Learned estimates of DFT results for materials that may not exist (not first-principles results)

crystal & method & areal energy density of the interface [J m⁻²] \\
\hline
film of Pt3Ga on CdZnTe2(110) & ML-DFT-r2SCAN & 0.73 \\
film of Ta2Co on N-terminated diamond(100) & ML-DFT-r2SCAN & 2.49 \\
film of IrSn on Si(110) & ML-DFT-r2SCAN & -0.23 \\
film of HfB2 on BAs(001) & ML-DFT-r2SCAN & 2.27 \\
film of RhO2 on In2AsP(110) & ML-DFT-r2SCAN & -3.15 \\
film of Pt2Si on GaN(000-1) & ML-DFT-r2SCAN & 1.43 \\
film of CrSi on Si(100), with Pt segregation & ML-DFT-r2SCAN & 1.26 \\
Pd2B on CdSe(000-1) & ML-DFT-r2SCAN & 0.72 \\
film of TaSi2 on GaN(10-10) & ML-DFT-r2SCAN & 1.91 \\
film of NiSb on F-terminated diamond(111) & ML-DFT-r2SCAN & -4.68 \\
film of PdSi on In2AsP(001) & ML-DFT-r2SCAN & 0.64 \\
film of Zn on In2AsP(001) & ML-DFT-r2SCAN & 0.52 \\
film of TiAl on diamond(110) & ML-DFT-r2SCAN & 2.66 \\
film of VNi3 on β-Ga2O3(010) & ML-DFT-r2SCAN & 1.49 \\
ZrSi on AlGaN2(0001) & ML-DFT-r2SCAN & 0.87 \\
film of NbS on GaN(0001) & ML-DFT-r2SCAN & 0.95 \\
film of TiRe on BP(001) & ML-DFT-r2SCAN & 0.89 \\
FeGe on 3C-SiC(001) & ML-DFT-r2SCAN & 2.20 \\
film of Ti3Pd5 on Ga2AsSb(110) & ML-DFT-r2SCAN & 0.19 \\
Pt3In on InAs(110) & ML-DFT-r2SCAN & 0.38 \\
RhSi on Ga2AsP(110) & ML-DFT-r2SCAN & 1.25 \\
film of AuCu3 on InP(100) & ML-DFT-r2SCAN & 0.78 \\
film of TiSb on ZnS(110) & ML-DFT-r2SCAN & 0.36 \\
film of NbPt2 on InAlAs2(110) & ML-DFT-r2SCAN & 0.85 \\